Estimated by a model fitted to DFT

alpha-Al2O3, 1NN complex of the B-on-Al substitution with one Fe atom in place of a host Al atom / ML-estimated HSE06 / complex binding energy, B_Al(+1) + Fe_Al(+1) → B_Al–Fe_Al(+2): 0.35 eV
monoclinic ZrO2 (P21/c), K_Zr-Li_Zr complex / ML-HSE06 / complex binding energy, K_Zr(-1) + Li_Zr(-3) → K_Zr–Li_Zr(-4): 1.13 eV
m-HfO2, silicon in place of one oxygen atom beside a Ca_Hf substitution / ML-estimated HSE06 (remark: shallow levels aren't counted) / energy of the 0/-2 transition above the valence band top: 3.53 eV
4H-SiC (P63mc), Ge on the C sublattice next to an interstitial O atom / surrogate HSE06 (remark: shallow levels aren't counted) / transition level above valence band (+1/0): 0.78 eV